Neither calculated nor measured, every value below is a machine-learned model's estimate of what the named method would find. Some random noise has been added.

For a pair made of a Mn substitutional and a P substitutional (Mn_Ge–P_Ge) in α-Ge, we find the surrogate hybrid DFT (HSE06) binding energy (isolated defects minus complex) for neutral pair from neutral constituents to be 1.7 eV.
At the surrogate hybrid DFT (HSE06) level, the attachment energy (one extra neutral interstitial joining a neutral cluster, positive if bound) for an extra silver atom between lattice sites bound to a single Se3V defect in Si-I is 2.7 eV.
In the surrogate hybrid DFT (HSE06) description of the Nb-S pair (Nb_Ge–S_Ge) in zinc-blende Si0.5Ge0.5 (F-43m, #216, ordered alloy), the pair binding energy (neutral pair from neutral constituents, positive if bound) is 1.2 eV.
Applied to the BiBe3V cluster in Si, surrogate hybrid DFT (HSE06) gives the vacancy-dopant cluster binding energy (amount by which the neutral cluster lies below all its isolated neutral parts) as about 6.7 eV.
As for the defect in diamond-cubic Ge made by adding boron at an interstitial site to the Sn2V cluster, the neutral-interstitial binding energy with surrogate hybrid DFT (HSE06) comes out at about 5.0 eV.
For a cluster of four Al substituted next to a vacancy in α-germanium with the Nb_i defect attached, we find the surrogate hybrid DFT (HSE06) trapping energy (energy released when the neutral cluster binds one more neutral interstitial) to be 2.5 eV.
Applied to an interstitial tungsten atom attached to a vacancy with two Mg on neighbouring lattice sites in diamond-cubic Ge (Fd-3m, cubic) (remark: all defects neutral), surrogate hybrid DFT (HSE06) gives the incremental interstitial binding energy as 2.0 eV.
The surrogate hybrid DFT (HSE06) result for the binding energy E_b (neutral pair from neutral constituents, energy cost of separating the pair) of interstitial C neighboring interstitial Nb (C(i)–Nb(i)) in zinc blende Si0.5Ge0.5 (ordered alloy) is 1.6 eV.
Checked the surrogate hybrid DFT (HSE06) total association energy (energy released when the vacancy and all dopants come together, all species neutral) for a vacancy whose nearest neighbours include one Al and one Sb in α-Ge and got about 2.2 eV.
For the binding energy (positive if they attract) (between neutral defects) for the complex formed by a substitutional Au impurity and interstitial O in diamond cubic Si (Fd-3m, cubic), the surrogate hybrid DFT (HSE06) value is 0.6 eV.
For a pair made of a niobium atom occupying a silicon lattice site and sodium at an interstitial site in zinc-blende Si<sub>0.5</sub>Ge<sub>0.5</sub> (F-43m, No. 216, ordered alloy phase), the surrogate hybrid DFT (HSE06) pair binding energy (neutral pair from neutral constituents, positive means attraction) is 1.4 eV.
For the Al$_\text{Si}$-W$_\text{i}$ associate in diamond cubic Si (Fd$\bar{3}$m), surrogate hybrid DFT (HSE06) gives the binding energy (energy cost of separating the pair) for neutral defects as about 1.3 eV.
The entry for an interstitial nickel atom trapped by the vacancy-centred P4V cluster in diamond-cubic Ge records the surrogate hybrid DFT (HSE06) trap binding energy (last interstitial only, all species neutral, positive if trapped) as 3.22 eV.
For a single zinc interstitial bound to the Al2V cluster in Si (silicon), we find the surrogate hybrid DFT (HSE06) capture energy (drop in energy on adding one neutral interstitial to the neutral cluster) to be 3.48 eV.
Within the surrogate hybrid DFT (HSE06) approximation, the total complex binding energy (summed formation energies of the neutral constituents minus that of the neutral cluster) for a monovacancy with three P and one Te substituted in its first shell in Ge takes the value 6.75 eV.
